Output of a DFT surrogate for known or invented materials

Calculations on the LaBO₃(101)/BaTiF₆(011̄2) interface, fit 3 with ML-r2SCAN+rVV10 with HSE06 band edges yield a valence band discontinuity ΔEv (positive if higher in LaBO₃) of 3.14 eV.

With ML-r2SCAN+rVV10 with HSE06 band edges, we obtain for the CdTe(110)/rhombohedral Ga₂O₃(011̄2) interface a valence band discontinuity ΔEv (positive if higher in CdTe) of 2.75 eV.

With ML-r2SCAN+rVV10 with HSE06 band edges, we obtain for the SiO₂(101) (I4̄2d)/BaHI(001) interface a valence band discontinuity ΔEv (positive if higher in SiO₂) of -3.43 eV.

Calculations on the LiRhO₂(101̄4)/CuFeO₂(011̄2) interface with ML-r2SCAN+rVV10 with HSE06 band edges yield a valence band discontinuity ΔEv (positive if higher in LiRhO₂) of -0.45 eV.

With ML-r2SCAN+rVV10 with HSE06 band edges, we obtain for the SnSe(010) (Cmcm)/GaSbS₂(001) (Pnma) interface a valence band discontinuity ΔEv (positive if higher in SnSe) of 1.48 eV.

Calculations on the CaCd₂P₂(0001)/CeO₂(110) interface with ML-r2SCAN+rVV10 with HSE06 band edges yield a valence band discontinuity ΔEv (positive if higher in CaCd₂P₂) of 2.54 eV.

With ML-r2SCAN+rVV10 with HSE06 band edges, we obtain for the Sm₂O₂Te(101)/KHoS₂(0001) interface (remark: 4f levels left out) a valence band discontinuity ΔEv (positive if higher in Sm₂O₂Te) of 1.21 eV.

Calculations on Fm-3m KF(100) on P63/mmc WSe2(0001) with ML-r2SCAN+rVV10 with HSE06 band edges yield a valence band discontinuity ΔEv (positive if higher in KF) of -2.94 eV.